Machine-learning estimates, not calculations

When a pair made of a substitutional nitrogen impurity at the oxygen site and a nickel interstitial defect in theta-Al2O3 is calculated with surrogate HSE06 (remark: shallow levels aren't counted), the trap level Et − Ev (-/0) is 4.6 eV.
When a pair made of a substitutional arsenic impurity at the oxygen site and a substitutional phosphorus impurity at the hafnium site in monoclinic ordered Hf0.5Zr0.5O2 in Pc (ordered alloy) is calculated with ML-estimated HSE06 (remark: shallow levels aren't counted), the trap level Et − Ev (0/2+) is 2.41 eV.
When Au on Si's site next to In on Si's site in zinc-blende SiGe in F-43m (an ordered alloy) is calculated with estimated HSE06 (remark: shallow levels aren't counted), the trap level Et − Ev (2-/-) is 0.62 eV.
When a pair made of a substitutional iodine impurity at the oxygen site and a substitutional silicon impurity at the oxygen site in wurtzite ZnO in P6_3mc is calculated with ML-HSE06 (remark: shallow levels aren't counted), the trap level Et − Ev (+/2+) is 0.76 eV.
We ran ML-estimated HSE06 on a pair made of a substitutional hafnium impurity at the gallium site and a missing gallium atom in wurtzite GaN (remark: shallow levels aren't counted) and found that its trap level Et − Ev (2-/-) is 1.83 eV.
When B on Si's site next to interstitial Cu in α-quartz SiO2 in P3221 is calculated with surrogate HSE06 (remark: shallow levels aren't counted), the trap level Et − Ev (0/+) is 2.74 eV.
We ran surrogate HSE06 on a pair made of a substitutional selenium impurity at the oxygen site and a substitutional silicon impurity at the cerium site in cubic CeO2 (remark: shallow levels aren't counted) and found that its trap level Et − Ev (0/2+) is 1.58 eV.
When a pair made of a substitutional aluminum impurity at the tungsten site and a substitutional selenium impurity at the sulfur site in 2H-WS2 is calculated with ML-estimated HSE06 (remark: shallow levels aren't counted), the trap level Et − Ev (2-/-) is 0.56 eV.
When a pair made of a selenium substitutional and a tin substitutional in cubic diamond (C) is calculated with ML-estimated HSE06 (remark: shallow levels aren't counted), the trap level Et − Ev (0/+) is 3.05 eV.
When a pair made of a substitutional copper impurity at the gallium site and a carbon interstitial defect in zincblende GaAs in F-43m is calculated with ML-predicted HSE06 (remark: shallow levels aren't counted), the trap level Et − Ev (2-/-) is 0.96 eV.
When a pair made of a substitutional fluorine impurity at the oxygen site and a chlorine interstitial defect in alpha-quartz GeO2 in P3_121 is calculated with ML-predicted HSE06 (remark: shallow levels aren't counted), the trap level Et − Ev (0/2+) is 2.07 eV.
We ran ML-predicted HSE06 on a pair made of a substitutional silver impurity at the hafnium site and a substitutional niobium impurity at the hafnium site in baddeleyite-type HfO2 (remark: shallow levels aren't counted) and found that its trap level Et − Ev (0/+) is 0.69 eV.
When a pair made of a substitutional silicon impurity at the gallium site and the oxygen self-interstitial in monoclinic InGaZnO4 in P2/m (ordered alloy) is calculated with ML-predicted HSE06 (remark: shallow levels aren't counted), the trap level Et − Ev (+/2+) is 0.08 eV.
When a pair made of a substitutional antimony impurity at the indium site and a carbon interstitial defect in bixbyite In2O3 in Ia-3 is calculated with estimated HSE06 (remark: shallow levels aren't counted), the trap level Et − Ev (+/2+) is 2.33 eV.
We ran ML-estimated HSE06 on a pair made of a substitutional silicon impurity at the aluminum site and a substitutional tin impurity at the aluminum site in w-AlN (remark: shallow levels aren't counted) and found that its trap level Et − Ev (0/2+) is 3.87 eV.
When a pair made of a substitutional phosphorus impurity at the silicon site and a missing carbon atom in 3C-SiC in F-43m is calculated with ML-estimated HSE06 (remark: shallow levels aren't counted), the trap level Et − Ev (0/+) is 1.9 eV.